Estimated by a model fitted to DFT

film of tetragonal Hf₂Ge(112) on tetragonal CoPt(100) / ML-r2SCAN+rVV10 / work of separation: 4.35 J/m²
I4/mcm Hf2Ge(112) on Pnma IrSi(010) / ML-r2SCAN+rVV10 / work of separation: 3.74 J/m²
Fm-3m ErAs(100) on I4/mmm TaNi2(001) / ML-r2SCAN+rVV10 / work of separation: 2.51 J/m²
film of rock-salt MgO(100) on hexagonal YCuO₂(11-22) / ML-r2SCAN+rVV10 / work of separation: 1.1 J/m²
film of monoclinic Nb₂Se(001) on β-W(100) / ML-r2SCAN+rVV10 / work of separation: 2.8 J/m²
film of hexagonal MoSe₂(0001) on zircon-type CaCrO₄(101) / ML-r2SCAN+rVV10 / work of separation: 0.31 J/m²
film of tetragonal Ta₂Ni(110) on rhombohedral As(0001) / ML-r2SCAN+rVV10 / work of separation: 3.32 J/m²
Fm-3m ScSb(100) on Pm-3m CoAl(110) / ML-r2SCAN+rVV10 / work of separation: 2.11 J/m²
film of tetragonal ScVO₄(110) on tetragonal YPO₄(110) / ML-r2SCAN+rVV10 / work of separation: 1.52 J/m²
film of cubic PtAl(111) on hexagonal MoSe₂(0001) / ML-r2SCAN+rVV10 (remark: this method failed a lab check: work of separation) / work of separation: 0.99 J/m²
film of orthorhombic Gd₃NbO₇(010) on tetragonal Si₃Ge(110) [diamond structure (100)] / ML-r2SCAN+rVV10 / work of separation: 1.13 J/m²
film of C15 YPt₂(110) on cubic CuBr(110) / ML-r2SCAN+rVV10 (remark: this method failed a lab check: work of separation) / work of separation: 1.43 J/m²
film of Ni(111) on tugarinovite-type WO₂(100) / ML-r2SCAN+rVV10 (remark: this method has passed no lab check, and failed one on pairs that react) / work of separation: 2.29 J/m²
film of fcc Pt(111) on rock-salt HgPo(110) / ML-r2SCAN+rVV10 / work of separation: 2.34 J/m²
I4/mmm HfH2(112) on Pbcn W2C(010) / ML-r2SCAN+rVV10 / work of separation: 3.79 J/m²
film of CuAu(101) on scheelite-type PbWO₄(001) / ML-r2SCAN+rVV10 (remark: this method failed a lab check: a work of adhesion's change between two substrates) / work of separation: 0.63 J/m²
film of Pd(111) on B-terminated rhombohedral MoB2-type MoB₂(0001) / ML-r2SCAN+rVV10 (remark: this method has passed no lab check, and failed one on pairs that react) / work of separation: 3.94 J/m²
film of hexagonal Ti(0001) on cubic Ca(111) / ML-r2SCAN+rVV10 / work of separation: 2.1 J/m²
film of hexagonal LaZn₅(11-21) on orthorhombic SrSn(010) / ML-r2SCAN+rVV10 / work of separation: 1.37 J/m²
film of cubic HoTl(111) on cubic VN(100) / ML-r2SCAN+rVV10 / work of separation: 1.88 J/m²
film of bcc Cs(110) on half-Heusler YNiSb(110) / ML-r2SCAN+rVV10 (remark: this method failed a lab check: work of separation) / work of separation: 0.77 J/m²
film of tetragonal Ba₂PbO₄(110) on cubic BaS(100) / ML-r2SCAN+rVV10 / work of separation: 0.77 J/m²
P21/m MoTe2(001) on P42/mnm TiO2(100) / ML-r2SCAN+rVV10 (remark: this method failed a lab check: work of separation) / work of separation: 0.25 J/m²
La(001) on SrMoO4(112) (scheelite structure) / ML-r2SCAN+rVV10 (remark: this method failed a lab check: a work of adhesion's change between two substrates) / work of separation: 1.34 J/m²
film of AuCu3-type TmIn₃(100) on B2 TbMg(110) / ML-r2SCAN+rVV10 / work of separation: 1.99 J/m²
film of hexagonal PdTe(10-10) on tetragonal CdGeAs₂(110) / ML-r2SCAN+rVV10 (remark: this method failed a lab check: work of separation) / work of separation: 0.98 J/m²
C2/c LuNbO4(010) on F-43m ZnS(110) / ML-r2SCAN+rVV10 / work of separation: 0.54 J/m²
film of hexagonal Tc(0001) on rock-salt TbAs(100) / ML-r2SCAN+rVV10 / work of separation: 2.45 J/m²
film of tetragonal Sn(101) on tetragonal MnGa(001) / ML-r2SCAN+rVV10 / work of separation: 2.5 J/m²
Pmn21 Ag3PS4(100) on I4/mmm Ca4Sb2O(001) / ML-r2SCAN+rVV10 / work of separation: 0.88 J/m²
film of cubic HoTl(111) on rhombohedral LaAlO₃(0001) / ML-r2SCAN+rVV10 (remark: this method failed a lab check: work of separation) / work of separation: 1.62 J/m²
film of Be(0001) on orthorhombic perovskite-type LaGaO₃(010) / ML-r2SCAN+rVV10 (remark: this method failed a lab check: a work of adhesion's change between two substrates) / work of separation: 2.14 J/m²